Estimates for ideal, clean interfaces

formula	functional	remark	work of separation [J/m²]
NdCd(111)/MnIr(112) interface	ML-predicted r2SCAN+rVV10	-	3.28
In(101)/α-MoB-structured WB(110) stack	ML-predicted r2SCAN+rVV10	this method has passed no lab check, and failed one on pairs that react	1.87